Machine-learning estimates, not calculations

film of cubic AlAs(100) on hexagonal LaSeF(10-10)
functional: ML-r2SCAN+rVV10
interfacial work of separation: 1.2 J m-2

film of rhombohedral RbSmS2(0001) on cubic CuBr(111)A
functional: ML-r2SCAN+rVV10
interfacial work of separation: 0.5 J m-2

film of orthorhombic LaRh(010) on cubic Ac(111)
functional: ML-r2SCAN+rVV10
interfacial work of separation: 1.4 J m-2

film of cubic ZrOS(100) on tetragonal AlInAs2(001) [zincblende (100)]
functional: ML-r2SCAN+rVV10
interfacial work of separation: 1.7 J m-2

film of cubic Al(110) on tetragonal Hf3Si2(100)
functional: ML-r2SCAN+rVV10
interfacial work of separation: 3.3 J m-2

film of cubic Cu3Au(100) on cubic ZrOS(100)
functional: ML-r2SCAN+rVV10
remark: this method failed a lab check: work of separation
interfacial work of separation: 1.9 J m-2

P63/mmc NiAs(10-10) on I4/m Ti5Te4(100)
functional: ML-r2SCAN+rVV10
interfacial work of separation: 1.2 J m-2

film of cubic ScNiSb(110) on monoclinic BaBiO3(111)
functional: ML-r2SCAN+rVV10
interfacial work of separation: 3 J m-2

R-3c Ni3C(01-12) on I4/mmm In(110)
functional: ML-r2SCAN+rVV10
interfacial work of separation: 3 J m-2

film of orthorhombic Pd7Se4(100) on tetragonal Mg2NF(101)
functional: ML-r2SCAN+rVV10
remark: this method failed a lab check: work of separation
interfacial work of separation: 1.3 J m-2

film of orthorhombic HfSi2(010) on tetragonal ZnAl2Se4(100)
functional: ML-r2SCAN+rVV10
remark: this method failed a lab check: work of separation
interfacial work of separation: 0.9 J m-2

P42/mnm Ti2N(110) on Ibam V6Si5(011)
functional: ML-r2SCAN+rVV10
interfacial work of separation: 4.5 J m-2

film of orthorhombic Cr3C2(001) on tetragonal SrS2(001)
functional: ML-r2SCAN+rVV10
remark: this method failed a lab check: work of separation
interfacial work of separation: 3.1 J m-2

Pm-3m SrHg(110) on R-3m HgIn(10-14)
functional: ML-r2SCAN+rVV10
interfacial work of separation: 1.4 J m-2

Rh(001) on Ta3N5(011) (pseudobrookite structure)
functional: ML-r2SCAN+rVV10
remark: this method failed its lab check
interfacial work of separation: 2.6 J m-2

film of hexagonal MoC(10-11) on cubic VIr3(100)
functional: ML-r2SCAN+rVV10
interfacial work of separation: 5.2 J m-2